crystal & method & remark & result \\
\hline
junction between LaInO$_3$ and SrZr$_{0.25}$Hf$_{0.75}$O$_3$, strained to PbZrO$_3$ (001) & an ML model of a dielectric-dependent hybrid with spin–orbit coupling & this method failed a lab check & conduction band offset (SrZr$_{0.25}$Hf$_{0.75}$O$_3$ relative to LaInO$_3$) 0.79 eV \\
β-Al0.75Ga1.25O3/β-AlGaO3 on β-Al0.75In0.25GaO3(010) & an ML model of a dielectric-dependent hybrid with spin–orbit coupling & this method failed a lab check & conduction band offset (β-AlGaO$_3$ relative to β-Al$_{0.75}$Ga$_{1.25}$O$_3$) 0.31 eV \\
junction between β-Al$_{1.5}$In$_{0.5}$O$_3$ and β-Ga$_2$O$_3$, strained to β-Ga$_2$O$_3$ (001) & an ML model of a dielectric-dependent hybrid with spin–orbit coupling & this method failed a lab check & conduction band offset (β-Ga$_2$O$_3$ relative to β-Al$_{1.5}$In$_{0.5}$O$_3$) -0.79 eV \\
junction between β-Ga$_2$O$_3$ and β-AlGaO$_3$, strained to β-Al$_{0.5}$In$_{0.5}$GaO$_3$ ($\bar{2}$01) & an ML model of a dielectric-dependent hybrid with spin–orbit coupling & this method failed a lab check & conduction band offset (β-AlGaO$_3$ relative to β-Ga$_2$O$_3$) 0.80 eV \\